Surrogate-model predictions

[ML-r²SCAN] hexagonal Cd3UO6Br3 [P63/m], T = 300 K: lattice thermal diffusivity = 0.5 mm²/s
[ML-r²SCAN] Sn(PO4)F [Pnma]: strongest IR peak position = 1070 1/cm
[ML-r²SCAN] ScGa3P4 [P-43m]: total IR intensity = 3403 km/mol
[ML-r²SCAN+rVV10 shifted to the HSE06 gap] triclinic Ag6MoH24WC24O6 [P-1]: α_dir(589 nm) = 0 per μm
[ML-r²SCAN+rVV10] MgIn2TeSe3 [R3], at 300 K: percentage of κ_lat carried by phonon coherences = 1
[ML-r²SCAN+rVV10] K3Sr2PaS6 [C2/m], at 300 K: κL along c = 2.5 W m⁻¹ K⁻¹
[ML-r²SCAN+rVV10] orthorhombic CsKSnBi [Pbcm]: reflectance at a wavelength of 650 nm = 34 %
[ML-r²SCAN with HSE06 band edges] ScAl2N3 [Cc], N vacancy (remark: further charges may be stable): (+/0) defect level below the bottom of the conduction band = 1.2 eV
[ML-r²SCAN] TaMn2Ni2Ag [I4/mcm]: λ × ρ0 = 18 ×10⁻¹⁶ Ω m²
[ML-HSE06] Rb5OIBr2 [Immm]: index of refraction = 1.60
[ML-r²SCAN+rVV10] amorphous Si45W49O6 at 2.454 g/cm³ (remark: a learned potential made the glass; the potential biases the coordination): average atomic coordination = 7
[ML-r²SCAN] hexagonal TiCr6P4 [P-6m2]: specific heat cv at 298 K = 0.49 J g⁻¹ K⁻¹